Machine-learning estimates, not calculations

cubic terbium arsenide (100) on cubic TmIn₃(100) / ML-r²SCAN+rVV10 / work of separation: 1.39 J/m²
tetragonal iridium oxide (101) on cubic mercury polonide (100) / ML-r²SCAN+rVV10 / work of separation: 1.17 J/m²
cubic platinum(100) on cubic lithium orthoniobate (100) / ML-r²SCAN+rVV10 (remark: this method failed a lab check: work of separation) / work of separation: 1.01 J/m²
orthorhombic Pd₇Se₄(110) on orthorhombic SrSn(111) / ML-r²SCAN+rVV10 / work of separation: 1.9 J/m²
P63mc Ru7B3(0001) on P-6m2 ZrTe(11-20) / ML-r²SCAN+rVV10 / work of separation: 3.5 J/m²
orthorhombic platinum monogermanide (011) on tetragonal pentavanadium trisilicide (110) / ML-r²SCAN+rVV10 / work of separation: 3.45 J/m²
hexagonal cadmium(10-10) on tetragonal Pd₄Se(110) / ML-r²SCAN+rVV10 / work of separation: 3.12 J/m²
monoclinic Ni₃Sn₄(100) on hexagonal Ti₂GaC(0001) / ML-r²SCAN+rVV10 / work of separation: 3.84 J/m²
hexagonal Pt₂Ge(10-10) on orthorhombic Cu₃Sn(001) / ML-r²SCAN+rVV10 / work of separation: 2.55 J/m²
Fm-3m VN(100) on P6/mmm YCo5(10-10) / ML-r²SCAN+rVV10 / work of separation: 2.46 J/m²
V(110) on BaO-ended BaTiO3(001) (cubic perovskite structure) / ML-r²SCAN+rVV10 (remark: this method failed a lab check: a work of adhesion's change between two substrates) / work of separation: 1.23 J/m²
Fm-3m TiN(100) on Fd-3m CoCr2O4(100) / ML-r²SCAN+rVV10 (remark: this method failed a lab check: work of separation) / work of separation: 2.95 J/m²
Pm-3m TbHg(111) on Fm-3m K2O(111) / ML-r²SCAN+rVV10 (remark: this method failed a lab check: work of separation) / work of separation: 1.2 J/m²
CuAu(101)/iridium oxide (110) stack / ML-r²SCAN+rVV10 (remark: this method has passed no lab check, and failed one on pairs that react) / work of separation: 1.93 J/m²
orthorhombic SrSn(001) on hexagonal Hf₃Al₃C₅(0001) / ML-r²SCAN+rVV10 / work of separation: 1.76 J/m²
hexagonal YCu₅(10-10) on orthorhombic vanadium monoboride (010) / ML-r²SCAN+rVV10 / work of separation: 3.8 J/m²